Estimates, from a fitted model

# ML-estimated elastic constant C44 [GPa]
NdPt₄Cd 74
cubic AlGe₃ (Pm3̄m, No. 221) 37.4
Au₀.₈₆Ga₀.₁₄ 25.5
WNbV 59
Ni₂PtAu₂N 48.7
CeIr₂NO₂ 67
ZrCl₀.₃Br₀.₇O₀.₄₃ 23.2
Ca0.6Zn0.4F2 30.6
In₀.₀₃Pb₀.₉₇ 13.1
Li₀.₈H₀.₂I 9.8
Ba₀.₉Sr₀.₁O 35.9
Zr₂.₉₆Ta₀.₀₄Si₂ 104
cubic Fe₃Mn (Fm3̄m, No. 225) 145
RbNiHCl₄ 6.5
ScTlTe3 12.1
Yb₀.₀₆Ho₀.₉₄ 25.9
Ba₂Hg₄Ni₃ 18.7
ZrC₀.₃N₀.₇ 163
cubic Lu₂Ce₂O₇ (Fd3̄m, No. 227) 66
W0.65Re0.35 146
Co₀.₉₈Mn₀.₀₂O₂H₂ 28.2
rhombohedral Bi₇Rh₂₀ (R3̄, No. 148) 62
Lu₀.₇Ga₀.₃FeO₃ 77
Mg₀.₉₆Mn₀.₀₄O 152
Cd2Ge 26.4
Mo₀.₉₂Sb₀.₀₈ 98
KCsCl₂ 5.3
NaF₀.₁₇Br₀.₈₃ 12.1
NbHfV 28.9
RbBr₀.₉₅I₀.₀₅ 3.96
DyGeRu₂ 79
SrBa₀.₁₁Nb₀.₈₉O₃ 67